Surrogate-model predictions for materials that may not exist (not calculations).

At the ML-r2SCAN with HSE06 band edges level, a CuAl/H-terminated diamond(100) stack (remark: this method failed a lab check) shows a barrier height Φ_Bn of 4.9 eV.

According to ML-r2SCAN with HSE06 band edges, a PtAl2/c-BN(110) stack (remark: this method failed a lab check) has a barrier height Φ_Bn of 2.7 eV.

At the ML-r2SCAN with HSE06 band edges level, an IrGa/H-terminated diamond(111) stack (remark: this method failed a lab check) shows a barrier height Φ_Bn of 4.8 eV.

According to ML-r2SCAN with HSE06 band edges, a SrSi/InAlAs2(001) stack (remark: this method failed a lab check) has a barrier height Φ_Bn of 0.2 eV.